Estimates, from a fitted model

# ML-estimated E_g [electron volts]; ML-estimated formation enthalpy [eV/atom]; ML-estimated θ_D [K]; ML-estimated atomic volume [Å³]
InLa4SbSe9 | 1.50 -1.67 218 27.1
Cs0.5Rb0.5I | 5.75 -1.77 116 48.2
Ag2BaS4Si | 2.40 -1.06 223 22.8
Dy6Ga2HgS13 | 2.63 -1.81 266 21.9
Hf0.9Ti0.1IN [R-3m] | 1.55 -1.55 210 21.6
monoclinic O6PrSr5 [C2/m] | 4.56 -3.11 399 16.92
CsI3Te | 1.40 -0.81 105 45.7
Cu0.645Ga0.1845In0.4305Ge0.38S2 | 2.02 -0.60 287 20.7
Zn2NO0.15Cl0.85 | 3.04 -0.80 328 16.15
FeB2Se | 1.06 -0.26 476 11.41
NiSe9 | 1.37 -0.07 172 24.9
Rh7S15Sr3 | 1.05 -0.94 321 18.72
InSb0.1P0.9 | 1.12 -0.32 286 26.2
BaMgTe2 | 2.57 -1.53 186 34.7
Cs3Hf2O18P5 | 6.57 -2.92 346 16.49
Eu0.95Sr0.05Ga2Te4 | 1.18 -0.90 168 32.1
KCd0.06Zn3.94P3 | 1.40 -0.42 298 20.3
Sn0.4Sr0.6Se | 1.50 -1.50 222 29.3
K2Nb2H2SCO8 | 2.96 -2.04 307 14.38
Ho0.95La0.05PO3 | 5.69 -3.24 399 13.22
Ba5.94Be0.06BiB3S12 | 2.49 -1.58 213 25.7
Al2FeO6Y | 2.51 -3.13 683 10.31
Al0.1Ga0.9N | 3.55 -0.81 638 11.42
Co3In1.9Ga0.1S2 | 0.45 -0.38 343 15.91
Hg7.5P4Cl4.8F1.2 | 2.04 -0.59 147 23.3
F9ReSr | 3.56 -2.70 230 14.14
Zr3Ni3Sb3.2Si0.8 | 0.68 -0.82 369 18.41
Ba0.47Sr0.53TiO3 | 3.37 -3.45 468 12.35
In5S8 | 2.05 -0.74 246 23.2
CCeLiN2 | 2.52 -1.08 381 13.80
Sr2Ru0.15Ta0.85InO6 | 2.63 -2.90 428 13.30
CdCl12Cs4Sb2 | 3.07 -1.63 163 32.3